Estimates only: a machine-learned model predicted what each named method would give, and no value below is a calculation or measurement. Some random noise has been added.

For the pairing energy (isolated defects minus complex) for neutral pair from neutral constituents for a strontium–chlorine defect pair (Sr_Al–Cl_i) in θ-Al2O3, the ML-predicted HSE06 hybrid DFT value is 2.33 eV.
The pairing energy (> 0 is attractive) for neutral defects obtained with ML-predicted HSE06 hybrid DFT for a S_i-N_O pair in wurtzite BeO (P6_3mc) is 3.43 eV.
For a substitutional B impurity at the In site adjacent to Fe in an interstitial position in zinc-blende InP (F-43m, cubic), the ML-predicted HSE06 hybrid DFT association energy for neutral pair from neutral constituents (isolated defects minus complex) is 2.1 eV.
ML-predicted HSE06 hybrid DFT binding energy (positive if they attract) (between neutral defects) for a Sb-for-Zn substitution neighboring interstitial Cu in ZnSe: about 0.9 eV.
The ML-predicted HSE06 hybrid DFT functional places the binding energy (positive if they attract) (between neutral defects) for gold replacing gallium next to carbon at an interstitial site (Au(Ga)–C(i)) in gallium antimonide GaSb at 0.9 eV.
Density functional theory with ML-predicted HSE06 hybrid DFT puts the pairwise binding energy for S occupying one Mo site immediately neighbouring Ge substituting for Te in 1L MoTe₂ (remark: all defects neutral) at 1.2 eV.
In the ML-predicted HSE06 hybrid DFT description of the N$_\text{i}$–As$_\text{Se}$ pair in 2H-WSe$_2$, the pair binding energy for neutral pair from neutral constituents (positive if bound) is -0.1 eV.
The ML-predicted HSE06 hybrid DFT result for the E$_{b}$ for neutral pair from neutral constituents (energy cost of separating the pair) of the Cl–Ti complex (Cl$_{\mathrm{O}}$–Ti$_{\mathrm{i}}$) in ceria (CeO$_{2}$) is 0.0 eV.
With exchange and correlation described by ML-predicted HSE06 hybrid DFT, the pair stabilization energy (energy saved by combining two neutral defects into a neutral complex) for an adsorbed Pt atom captured by the Mo vacancy in 1L MoSe₂ is 4.7 eV.
What does ML-predicted HSE06 hybrid DFT give for the binding energy (positive if they attract) (between neutral defects) of the complex formed by a substitutional Ru impurity at the Al site and vanadium in an interstitial position in corundum (aluminum oxide)? 2.9 eV.
